Estimates, from a fitted model

# ML-estimated coefficient of thermal conductivity [W/(m K)]; ML-estimated bulk modulus [GPa]
Fe2S2Se 4.23, 45.3
AgLi6TaO6 1.52, 90
Na3Ni2S4 2.12, 36.0
CuGe2 39.3, 91
Ag8SiO6 1.07, 84
Sb1.98Cr0.02Te3 1.30, 35.4
NaYTe2 1.98, 30.9
Zr0.9P0.1Te5 4.04, 25.0
Ir4Ta13I2O12 (P-1, triclinic) 3.61, 176
P0.05CN0.95 (P63/mmc, hexagonal) 79, 85
Gd2.93Ba0.07Fe5O12 4.27, 156
BaMg2Ge2O7 2.47, 79
Cs3Bi2Br6Cl3 0.220, 13.3
CeTeF 2.12, 69
ScCoSb 4.63, 109
Ca0.25Sr0.75Mg2Sb2 3.11, 38.6
SiNF 21.1, 69
SbHg2N3 4.85, 81
MgSiLi0.2N1.8Yb0.02O0.03 8.9, 142
CsLaMgTe3 0.75, 16.9
Sr2CdMoO6 2.12, 127
MgSc0.9Ga2.1O 21.4, 86
Ba12Cu2Bi3IrO23 1.18, 85
Cd0.4Mn0.6Te 1.63, 36.8
In0.38Ga0.62N (P63mc) 35.5, 163
Ca2Ge0.85Si0.15 (Fm-3m, cubic) 1.24, 40.1
Mn0.6Rh0.62Te2 2.48, 55
Ag3CsEu 12.3, 22.8
Cu3NbO0.3S3.7 3.01, 43.5
Ba3GaSb3 0.86, 30.6
CsBaErAl2Si3 3.91, 42.8
Cu0.68Ag0.3InTa0.4Te1.6 0.80, 32.0